# Values estimated by a neural network for possibly hypothetical materials (not calculations)

[ML-r²SCAN+rVV10 with HSE06 band edges] zinc gallium telluride (ZnGa2Te4) (I-4, no. 82), gallium self-interstitial (remark: further charges may be stable): transition level above valence band (0/-1) = 1.73 eV
[ML-r²SCAN+rVV10 with HSE06 band edges] perovskite lanthanum lutetium oxide (100) on top of rhombohedral copper aluminum oxide (01-12): valence offset (film less substrate) = -1.61 eV
[ML-r2SCAN] Ti2ZnN (010) (Cmcm, no. 63): surface energy = 1.76 J/m²
[ML-HSE06] Rb3AgF4 (Pmn21, no. 31): estimated band gap = 4.34 eV